Al4C4Mg3Se [No. 166], temperature: 300 by ML-r2SCAN => mean lattice thermal conductivity with one isotope of each element at 300 K by the Boltzmann equation in r2SCAN 11.5 W/(m K)
As4CdMgSi2 [No. 82] by ML-r2SCAN+rVV10 => mean lattice thermal conductivity with one isotope of each element at 300 K by the Boltzmann equation in r2SCAN 10.2 W/(m K)
Al2S4Te [No. 87], temperature: 300 by ML-r2SCAN+rVV10 => mean lattice thermal conductivity with one isotope of each element at 300 K by the Boltzmann equation in r2SCAN 7.6 W/(m K)
Cs2Pd3S4 [No. 69], temperature: 300 K by ML-r2SCAN+rVV10 => isotopically pure lattice thermal conductivity 3.18 W/(m K)
As2SrZn2 [No. 164] by ML-r2SCAN+rVV10 => mean lattice thermal conductivity with one isotope of each element at 300 K by the Boltzmann equation in r2SCAN 5.6 W/(m K)
Cu4GeMg2S2Se6Si [No. 8] by ML-r2SCAN+rVV10 => mean lattice thermal conductivity with one isotope of each element at 300 K by the Boltzmann equation in r2SCAN 3.9 W/(m K)
MgCd2Se3 [Cc] by ML-r2SCAN => mean lattice thermal conductivity with one isotope of each element at 300 K by the Boltzmann equation in r2SCAN 4.3 W/(m K)
Al3Be2GaO8 [No. 14], temperature: 300 by ML-r2SCAN => mean lattice thermal conductivity with one isotope of each element at 300 K by the Boltzmann equation in r2SCAN 21.7 W/(m K)
Al3Bi12FeO24 [No. 36] by ML-r2SCAN => mean lattice thermal conductivity with one isotope of each element at 300 K by the Boltzmann equation in r2SCAN 1.08 W/(m K)
K5S5U [No. 12], temperature: 300 by ML-r2SCAN+rVV10 => mean lattice thermal conductivity with one isotope of each element at 300 K by the Boltzmann equation in r2SCAN 1.88 W/(m K)
Li3MnO6Rh [No. 2], temperature: 300 K by ML-r2SCAN+U => isotopically pure lattice thermal conductivity 6.8 W/(m K)
Be14NiO16Zn [No. 123], temperature: 300 K by ML-r2SCAN+U => isotopically pure lattice thermal conductivity 72 W/(m K)
Sr4MgSi2N6 [Fddd], at 300 K by ML-r2SCAN => isotopically pure lattice thermal conductivity 3.6 W/(m K)
AcAs4BiSe4Te3 [No. 2], temperature: 300 K by ML-r2SCAN+rVV10 => isotopically pure lattice thermal conductivity 0.71 W/(m K)
NbO6RaRbZr [No. 186] by ML-r2SCAN => mean lattice thermal conductivity with one isotope of each element at 300 K by the Boltzmann equation in r2SCAN 2.26 W/(m K)
Sc6SeO12 [R-3] by ML-r2SCAN => mean lattice thermal conductivity with one isotope of each element at 300 K by the Boltzmann equation in r2SCAN 7.1 W/(m K)
CaMg5Sb4 [No. 164], temperature: 300 K by ML-r2SCAN+rVV10 => isotopically pure lattice thermal conductivity 1.71 W/(m K)
Ba4O15Sr2W3 [No. 63] by ML-r2SCAN => mean lattice thermal conductivity with one isotope of each element at 300 K by the Boltzmann equation in r2SCAN 1.35 W/(m K)
Al2HgS4 [No. 82], temperature: 300 K by ML-r2SCAN => isotopically pure lattice thermal conductivity 2.60 W/(m K)
potassium hydrogen disilicate [No. 12] by ML-r2SCAN => mean lattice thermal conductivity with one isotope of each element at 300 K by the Boltzmann equation in r2SCAN 1.84 W/(m K)
La3BiO6 [Cmc21] by ML-r2SCAN => mean lattice thermal conductivity with one isotope of each element at 300 K by the Boltzmann equation in r2SCAN 1.69 W/(m K)
Mg2O7Sb2 [No. 227], temperature: 300 K by ML-r2SCAN => isotopically pure lattice thermal conductivity 5.5 W/(m K)
PtTiS4 [P3m1], at 300 K by ML-r2SCAN+rVV10 => isotopically pure lattice thermal conductivity 22.6 W/(m K)
Ba6O8Zr [No. 225], temperature: 300 K by ML-r2SCAN => isotopically pure lattice thermal conductivity 1.78 W/(m K)